Machine-learning estimates (not calculations).

crystal; space group; system; functional; migration energy [eV]
Bi2 O1 Se2; P4/nmm, No. 129; oxygen vacancy (Vac_O) diffusion, ion charge: -2, path: the easiest; ML-HSE06 on a learned potential's paths; 0.41
Al3 Si2; P-3m1, No. 164; diffusion of interstitial aluminum, path: the easiest; ML-r²SCAN on a learned potential's paths; 0.40
ordered Cd0.2Zn0.8Se; I-4m2, No. 119; diffusion of interstitial selenium, path: the easiest; ML-HSE06 on a learned potential's paths; 0.32
Ge3 Pb2 Se5; Ama2, No. 40; germanium vacancy (Vac_Ge) diffusion, ion charge: 2, path: the easiest; ML-HSE06 on a learned potential's paths; 1.06
Cu2 Ir1 Y2; C2/c, No. 15; copper vacancy (Vac_Cu) diffusion, path: the easiest; ML-r²SCAN on a learned potential's paths; 0.98
Co1 Mo1 N1; P4/nmm, No. 129; nitrogen vacancy (Vac_N) diffusion, path: the easiest; ML-r²SCAN on a learned potential's paths; 2.22
O8 Pt1 Ti3; Immm, No. 71; oxygen vacancy (Vac_O) diffusion, path: the easiest; ML-r²SCAN on a learned potential's paths; 1.18
Cs2 Ge1 Mg1; Cmcm, No. 63; diffusion of interstitial germanium, path: the easiest; ML-HSE06 on a learned potential's paths; 0.64
F1 O12 Sr5 V3; P6_3/m, No. 176; fluorine vacancy (Va_F) diffusion, ion charge: -1, path: the easiest; ML-r²SCAN on a learned potential's paths; 0.75
MgSiP2; I-42d; Mg migration by the vacancy mechanism, charge: 2, path: the easiest; ML-r²SCAN on a learned potential's paths; 0.50
CaYCuAs2S; P21212; Cu migration by the vacancy mechanism, charge: 1, path: the easiest; ML-HSE06 on a learned potential's paths; 0.72
Sr4SeO6; R-3c; Sr migration by the vacancy mechanism, path: the easiest; ML-r²SCAN on a learned potential's paths; 1.39
Dy2 Se3; R-3m, No. 166; selenium vacancy (Vac_Se) diffusion, ion charge: -2, path: the easiest; ML-HSE06 on a learned potential's paths; 1.41
Al4 O13 Sb2 Sr2; C2/c, No. 15; diffusion of interstitial strontium, ion charge: 2, path: the easiest; ML-HSE06 on a learned potential's paths; 1.33
Mg2 O3 Ra1; Cmmm, No. 65; radium vacancy (Vac_Ra) diffusion, ion charge: 2, path: the easiest; ML-HSE06 on a learned potential's paths; 1.85
Al2 Gd1 O6 Y1; Pmn2_1, No. 31; oxygen vacancy (Vac_O) diffusion, ion charge: -2, path: the easiest; ML-r²SCAN on a learned potential's paths; 0.64